At the ML-r2SCAN+rVV10 level, Ba4YTe3 (space group Pm-3m) shows a plasma energy ħω_p of 2.41 eV.